In place of calculations or measurements, all entries below give a machine-learned model's estimate of what the named method would yield. Some random noise has been added.

This section concerns one Cr atom in place of a host Si atom immediately neighbouring a single Fe atom replacing Si in SiGe (F-43m), whose binding energy (neutral pair relative to its separate neutral parts, positive if bound) in estimated HSE06 is about 0.4 eV.
The entry for Co(0001) on HfO2(001) (tetragonal zirconia structure) with 4.7e14 F atoms per square centimetre where the two meet (remark: this method failed a lab check: a work of adhesion's change between two substrates) records the estimated r2SCAN+rVV10 relaxed separation work as about 1.4 J/m2.
At the estimated HSE06 level, the neutral-pair binding energy (positive when the pair is more stable than its separate neutral parts) for a single Mn interstitial and one Hf atom in place of a host Cu atom on neighbouring sites in Cu2O (Pn-3m) is 2.5 eV.
The neutral complex binding energy obtained with estimated HSE06 for one Pt atom in an interstitial position in the first coordination shell of the W_i defect in Sc2O3 (Ia-3) is 1.3 eV.
For W(110) on rhombohedral trifluoride-type AlF3(01-12) with 11.1 atoms of H per square nanometre between them (remark: this method failed a lab check: a work of adhesion's change between two substrates), the relaxed separation energy per unit area expected from estimated r2SCAN+rVV10 is 0.42 J/m².
With exchange and correlation described by estimated r2SCAN, the dopant segregation energy (best interface site relative to the semiconductor interior, negative if the interface is preferred) for Rh2Sn on Si(111) with Se occupying one Si site at the interface (remark: an idealized interface) is -1.3 eV.
Estimated HSE06 | the Zn interstitial added to a single S2V defect in germanium | capture energy (drop in energy on adding one neutral interstitial to the neutral cluster) | 3.4 eV
Estimated r2SCAN | As on a host lattice site at the LaSn3/Si(001) interface (remark: an idealized interface) | segregation energy (minimum dopant energy over interface sites minus its energy within the semiconductor) | about -1.3 eV
The predicted interstitial trapping energy for an interstitial Ag atom added to a vacancy decorated with one B on adjacent substitutional sites in silicon (remark: all defects neutral), using estimated HSE06, is 4.5 eV.
Question: For Te occupying one S site with one C atom in place of a host S atom as its nearest neighbour in WS2 (P63/mmc), what is the binding energy (energy released when two neutral defects form a neutral pair) in estimated HSE06? Answer: 0.4 eV.
Estimated r2SCAN interface segregation energy (referenced to the dopant inside the semiconductor, negative if the best interface site attracts it) for the Hf_i defect at the boundary between Ge(001) and a film of Os (remark: an idealized interface): -3.7 eV.
Within estimated HSE06, the overall binding energy for a complex of one vacancy and three Mg and one Te on adjoining lattice sites in silicon (remark: all defects neutral) comes to 7.29 eV.
The predicted segregation energy (negative when the best interface site is more stable than a site inside the semiconductor) for Te on the Si sublattice in the interfacial region of IrO2/Si(111) (remark: an idealized interface), using estimated r2SCAN, is about -3.2 eV.
The solute segregation energy (energy with the dopant at its preferred interface site less that with it in the semiconductor) that estimated r2SCAN assigns to N on a host lattice site at the Cr3Si/SiGe(110) interface (remark: an idealized interface) is -2.37 eV.
Going by estimated r2SCAN, the relaxed adhesion energy (work per area to split the interface, minimized over which surface keeps the impurity) for the Ir(111)/ZrO2(111) (baddeleyite structure) interface with 7.1 atoms of B per square nanometre (remark: not checked against measurements) should be 1.5 J/m².
With the estimated r2SCAN functional, the relaxed separation work for an interface holding 6.8 atoms of S per square nanometre between Cr(110) and Ni2Si(100) (Co2Si structure) (remark: not checked against measurements) works out to 0.7 J/m2.
In this work, the relaxed separation work for the Ru(0001)-on-OsO2(110) (rutile structure) interface carrying O at a coverage of 0.20 ML (remark: this method has passed no lab check, and failed one on pairs that react) at the estimated r2SCAN+rVV10 level is about 2.06 J/m2.
The table lists the estimated HSE06 pair binding energy for an interstitial Co atom and the Re-on-Si substitution in adjacent positions in the SiGe lattice (remark: all defects neutral) as 1.8 eV.
